# Neural-network predictions for materials that may not exist

[ML-r2SCAN meta-GGA] RaFe2Ni2As2N2 (R-3m, No. 166): magnetic polarization J = 0.00 T
[ML-DFT (PBEsol)] Cr8FeSi3 (P4_2/mmc, No. 131): magnetic polarization J = 0.05 T
[ML-r2SCAN+U] Li2Mn3(BS3)3 (P-1): magnetic polarization J = 0.00 T
[ML-r2SCAN+U] CuMgGe4O10 (P4/ncc): magnetic polarization J = 0.05 T
[ML-r2SCAN meta-GGA] SrNi (Pm-3m): magnetic polarization J = 0.01 T
[ML-r2SCAN meta-GGA] IrInSi3P4 (C2/c, No. 15): magnetic polarization J = 0.01 T
[ML-r2SCAN meta-GGA] TlCu2F8 (C2/m, No. 12): magnetic polarization J = 0.05 T
[ML-r2SCAN meta-GGA] ThMnAl4Co2Pt (Pmc2_1, No. 26): magnetic polarization J = 0.00 T